Neural-network predictions (not simulated directly)

| Crystal | Space group | Functional | Result |
|---|---|---|---|
| ZnNiAs2O7 | P21/c | ML-PBEsol+U | ionic dielectric constant 5.7 |
| Ca4In5Ge2 | P2/m | ML-r2SCAN meta-GGA | interband ε2 at 3 eV 10.6 |